Machine-learning estimates, not calculations

[ML-predicted r2SCAN+rVV10] tetragonal FePt (001) on a cubic Sc4C3 (100) substrate (remark: this method failed a lab check: work of separation): work of separation = 3.05 J m-2
[ML-predicted r2SCAN+rVV10] I4/mcm Mo2B(001) on Pm-3m LaCd(100): work of separation = 3.44 J m-2
[ML-predicted r2SCAN+rVV10] Pm-3m NdCd(110) on Pnma NaMgF3(010) (remark: this method failed a lab check: work of separation): work of separation = 0.73 J m-2
[ML-predicted r2SCAN+rVV10] α-Pt2Si (101) on a cubic Ge (100) substrate (remark: this method failed a lab check: work of separation): work of separation = 2.41 J m-2
[ML-predicted r2SCAN+rVV10] rhombohedral Zr3O (0001) on a trigonal Ti3O (0001) substrate: work of separation = 4.12 J m-2
[ML-predicted r2SCAN+rVV10] Ba(110) on Li3PO4(010) (lithiophosphate structure) (remark: this method failed a lab check: a work of adhesion's change between two substrates): work of separation = 0.48 J m-2
[ML-predicted r2SCAN+rVV10] cubic ScAs (100) on a tetragonal InGaSb2 (001) [zincblende (100)] substrate (remark: this method failed a lab check: work of separation): work of separation = 0.72 J m-2
[ML-predicted r2SCAN+rVV10] Pm-3m CuAu3(111) on I4/mcm CuAl2(110): work of separation = 2.71 J m-2